Machine-learning estimates, not calculations

Crystal & Space group & System & Functional & Result \\
\hline
cubic BN & - & nearest-neighbour configuration of a single H interstitial and Li at a site normally held by B & ML-estimated HSE06 & binding energy (positive if they attract) (Fermi level at mid-gap) 3.66 eV \\
HfSiO4 & I41/amd & In_Hf substitution next to a Hf vacancy & ML-predicted HSE06 & pair binding energy at total charge -5 -1.24 eV \\
wurtzite GaN & - & Be on Ga's site next to Si on N's site & ML-HSE06 & complex binding energy for total charge 0 1.37 eV \\
monoclinic HfO2 & - & N substituting for O next to N in place of one O atom & ML-estimated HSE06 & binding energy (positive if they attract) (N_O(+2) + N_O(+2) → N_O–N_O(+4)) 2.91 eV \\
Hf0.5Zr0.5O2 in hafnia's polar orthorhombic form, with Hf and Zr in alternate (001) planes & - & Ba occupying one Zr site adjacent to Cu on the Zr sublattice & estimated HSE06 & association energy for Ba_Zr(0) + Cu_Zr(0) → Ba_Zr–Cu_Zr(0) 1.63 eV \\
diamond cubic Si & Fd-3m & nearest-neighbor pair of a manganese atom at an interstitial site and palladium on the silicon site & ML-predicted HSE06 & Fermi-level-dependent binding energy at the conduction band's bottom 1.43 eV \\
α-Al2O3 & - & 1NN complex of the Se-on-O substitution with a single Ga atom replacing O & ML-HSE06 & energy released by the reaction Ga_O(0) + Se_O(0) → Ga_O–Se_O(0) 1.04 eV \\
diamond-cubic Ge & Fd-3m & S on Ge's site next to Zn on Ge's site & estimated HSE06 & binding energy of the neutral pair 2.47 eV \\